Machine-learning estimates, not calculations

crystal & theory & remark & result \\
\hline
hexagonal Ti(10-11) deposited on orthorhombic NiB(010) & ML-predicted r2SCAN+rVV10 & - & work of interfacial separation 4.33 J m⁻² \\
rhombohedral Bi(0001) deposited on orthorhombic HfGe$_2$(010) & ML-predicted r2SCAN+rVV10 & - & work of interfacial separation 0.96 J m⁻² \\
Fm-3m PtIn2(111) on Fm-3m Co2MnGe(110) & ML-predicted r2SCAN+rVV10 & - & work of interfacial separation 2.2 J m⁻² \\
cubic SrTl(111) deposited on hexagonal GaN(0001)A & ML-predicted r2SCAN+rVV10 & this method failed a lab check: work of separation & work of interfacial separation 2.46 J m⁻² \\
Cmcm HfTe5(021) on P-421c Pd4Se(100) & ML-predicted r2SCAN+rVV10 & - & work of interfacial separation 1.89 J m⁻² \\
Pm-3m YAg(110) on Cc Cu2SiS3(010) & ML-predicted r2SCAN+rVV10 & this method failed a lab check: work of separation & work of interfacial separation 2.19 J m⁻² \\
NbN(110) (rock salt structure) covered by CuZn(110) & ML-predicted r2SCAN+rVV10 & this method has passed no lab check, and failed one on pairs that react & work of separation (WoS) 2.7 J m⁻² \\
Pm-3m Ca3SnO(110) on Fddd Sc2Te3(001) & ML-predicted r2SCAN+rVV10 & - & work of interfacial separation 0.89 J m⁻² \\
cubic LiBr(110) deposited on hexagonal NaO(10-10) & ML-predicted r2SCAN+rVV10 & - & work of interfacial separation 0.85 J m⁻² \\
tetragonal TiAl$_3$(101) deposited on hexagonal Zn(10-10) & ML-predicted r2SCAN+rVV10 & - & work of interfacial separation 2.66 J m⁻² \\
hexagonal Hf(10-11) deposited on tetragonal TiAlN$_2$(110) [rock salt (100)] & ML-predicted r2SCAN+rVV10 & - & work of interfacial separation 3.4 J m⁻² \\
Pm-3m SmRh(110) on I4/mmm Ca4Sb2O(001) & ML-predicted r2SCAN+rVV10 & this method failed a lab check: work of separation & work of interfacial separation 1.07 J m⁻² \\
tetragonal Sr$_2$Nb$_5$O$_9$(001) deposited on hexagonal YCuO$_2$(11-20) & ML-predicted r2SCAN+rVV10 & this method failed a lab check: work of separation & work of interfacial separation 1.64 J m⁻² \\
cubic TiC(100) deposited on hexagonal MoP(10-11) & ML-predicted r2SCAN+rVV10 & - & work of interfacial separation 3.08 J m⁻² \\
B-terminated VB$_2$(0001) (aluminium diboride structure) covered by CuZn(110) & ML-predicted r2SCAN+rVV10 & this method has passed no lab check, and failed one on pairs that react & work of separation (WoS) 3.09 J m⁻² \\
tetragonal TiAlN$_2$(001) [rock salt (100)] deposited on cubic Ge(111) & ML-predicted r2SCAN+rVV10 & this method failed a lab check: work of separation & work of interfacial separation 1.99 J m⁻² \\
tetragonal Co$_2$B(101) deposited on tetragonal Ta$_3$B$_2$(100) & ML-predicted r2SCAN+rVV10 & - & work of interfacial separation 4.83 J m⁻² \\
cubic Th(100) deposited on cubic TaC(100) & ML-predicted r2SCAN+rVV10 & - & work of interfacial separation 2.68 J m⁻² \\
cubic CoSi$_2$(110) deposited on orthorhombic CdP$_2$(110) & ML-predicted r2SCAN+rVV10 & this method failed a lab check: work of separation & work of interfacial separation 1.55 J m⁻² \\
hexagonal MoP(0001) deposited on hexagonal Cr$_2$AlC(10-10) & ML-predicted r2SCAN+rVV10 & - & work of interfacial separation 3.17 J m⁻² \\
P42/mnm TaO2(100) on P63/mmc Li3As(10-10) & ML-predicted r2SCAN+rVV10 & this method failed a lab check: work of separation & work of interfacial separation 0.6 J m⁻² \\
Fm-3m YP(100) on P-3m1 CaMg2Bi2(0001) & ML-predicted r2SCAN+rVV10 & this method failed a lab check: work of separation & work of interfacial separation 1.05 J m⁻² \\
rhombohedral KPrO$_2$(10-14) deposited on cubic Sc$_4$C$_3$(110) & ML-predicted r2SCAN+rVV10 & - & work of interfacial separation 1.27 J m⁻² \\
orthorhombic ScSi(010) deposited on tetragonal NbAs(001) & ML-predicted r2SCAN+rVV10 & - & work of interfacial separation 3.04 J m⁻² \\
cubic NbN(100) deposited on cubic GaN(110) & ML-predicted r2SCAN+rVV10 & this method failed a lab check: work of separation & work of interfacial separation 2.23 J m⁻² \\
Pnma TiSi(210) on Pm-3n V3Sn(100) & ML-predicted r2SCAN+rVV10 & - & work of interfacial separation 3.66 J m⁻² \\
HfO$_2$(110) [Pca2$_1$] deposited on cubic BaZrO$_3$(110) & ML-predicted r2SCAN+rVV10 & - & work of interfacial separation 2.05 J m⁻² \\
cubic MgAu(110) deposited on rhombohedral Ba$_3$V$_2$O$_8$(01-12) & ML-predicted r2SCAN+rVV10 & this method failed a lab check: work of separation & work of interfacial separation 0.93 J m⁻² \\
cubic VIr$_3$(111) deposited on monoclinic Nb$_6$C$_5$(021) & ML-predicted r2SCAN+rVV10 & - & work of interfacial separation 4.03 J m⁻² \\
tetragonal Co$_2$B(110) deposited on orthorhombic NiB(010) & ML-predicted r2SCAN+rVV10 & - & work of interfacial separation 4.2 J m⁻² \\
Fd-3m YPt2(100) on P-3m1 SiTe2(01-11) & ML-predicted r2SCAN+rVV10 & - & work of interfacial separation 2.25 J m⁻² \\
tetragonal YB$_4$(100) deposited on rhombohedral KNdS$_2$(0001) & ML-predicted r2SCAN+rVV10 & this method failed a lab check: work of separation & work of interfacial separation 1.11 J m⁻² \\